Machine-learning estimates, not calculations

crystal, symmetry, case, method, result
quartz (SiO2), P3221, complex of one I atom in place of a host O atom and As substituting for Si at nearest-neighbour separation, estimated HSE06, binding energy (positive if they attract) (Fermi level at the valence band's top) -0.9 eV
theta-Al2O3, -, first-neighbour pair formed by Hf on the Al sublattice and the Fe interstitial, surrogate HSE06, pair binding energy at total charge -1 0.94 eV
w-AlN, -, Hf occupying one Al site as a nearest neighbour of an extra Cr atom between lattice sites, estimated HSE06, charge-conserving binding energy for Hf_Al(+1) + Cr_i(+3) → Hf_Al–Cr_i(+4) -1.51 eV
diamond-cubic Ge, Fd-3m, C in place of one Ge atom next to Zn in place of one Ge atom, ML-HSE06, neutral complex dissociation energy 0.4 eV
4H-SiC, -, S substituting for C paired with a single Mg atom replacing Si at nearest-neighbour distance, estimated HSE06, complex binding energy for total charge +1 1.86 eV
"hafnon, HfSiO4", -, V_Hf vacancy beside W on the Hf site, ML-estimated HSE06, binding energy (attraction positive) for W_Hf(+2) + v_Hf(0) → W_Hf–v_Hf(+2) 0.04 eV
monoclinic HfO2, P21/c, Nb_Hf-Si_O pair, ML-HSE06, pair binding energy at total charge +7 -1.04 eV
rutile SnO2, -, Sc at a Sn site paired with a Zn atom occupying a Sn site, ML-HSE06, binding energy (positive if they attract) (between neutral defects) 1.21 eV
wurtzite ZnO, -, Sc on Zn's site next to Te on O's site, estimated HSE06, complex binding energy for total charge +1 0.02 eV
alpha-SnO, P4/nmm, vacancy on the O sublattice directly beside Ge on the Sn sublattice, surrogate HSE06, pair binding energy (Ge_Sn(0) + v_O(+2) → Ge_Sn–v_O(+2)) 0.14 eV
zinc-blende BAs, -, O in place of one As atom paired with substitutional Sn on the B sublattice, estimated HSE06, binding energy (positive if they attract) (O_As(-1) + Sn_B(+1) → O_As–Sn_B(0)) 2.1 eV
zinc-blende GaP, -, Se replacing a P atom beside Hf replacing a Ga atom, surrogate HSE06, binding energy (positive if they attract) (Fermi level at the valence band's top) -0.43 eV
B1 MgO, -, Ga at a Mg site paired with a Cl_i interstitial, ML-estimated HSE06, binding energy (positive if they attract) (between neutral defects) 2.38 eV
InGaZnO4, P2/m, "Mg on In's site next to Sr on Zn's site, an ordered alloy", ML-estimated HSE06, fixed-charge binding energy for Mg_In(0) + Sr_Zn(0) → Mg_In–Sr_Zn(0) 0.3 eV
β-Ga2O3, -, Be interstitial beside B substituting for Ga, estimated HSE06, binding energy associated with B_Ga(0) + Be_i(0) → B_Ga–Be_i(0) 1.02 eV
zinc-blende AlAs, -, H interstitial directly beside substitutional C on the Al site, ML-estimated HSE06, binding energy for C_Al(+1) + H_i(-1) → C_Al–H_i(0) 1.8 eV
diamond cubic Si, -, phosphorus in place of one silicon atom paired with an iron interstitial, estimated HSE06, binding energy of the +1 complex -0.01 eV
"SiGe, ordered as zinc blende (the real alloy is random)", -, interstitial carbon beside indium at a silicon site, ML-HSE06, binding energy for E_F pinned at mid-gap 0.36 eV
hexagonal La2O3, -, Zr atom occupying a La site paired with interstitial N, ML-estimated HSE06, pair binding energy (Zr_La(+1) + N_i(+3) → Zr_La–N_i(+4)) 0.62 eV
cubic Y2O3, Ia-3, Ti_Y-N_i complex, ML-predicted HSE06, binding energy with pair and constituents neutral 2.27 eV
wurtzite BeO, P63mc, 1NN complex of Br on the O sublattice with one Si atom in place of a host O atom, ML-HSE06, binding energy (attraction positive) for Br_O(+1) + Si_O(0) → Br_O–Si_O(+1) 0.9 eV
monoclinic ZrO2, P21/c, single Sc atom replacing Zr next to Fe at a site normally held by Zr, ML-estimated HSE06, binding energy (positive if they attract) (Fe_Zr(0) + Sc_Zr(-1) → Fe_Zr–Sc_Zr(-1)) 0.12 eV
rhombohedral LaAlO3, R-3c, P on the O sublattice with the Sr-on-La substitution as its nearest neighbour, surrogate HSE06, Fermi-level-dependent binding energy at the valence band's top 0.94 eV
diamond, -, N interstitial beside an Au_C substitution, ML-estimated HSE06, "binding energy, neutral complex from neutral partners 3.48 eV"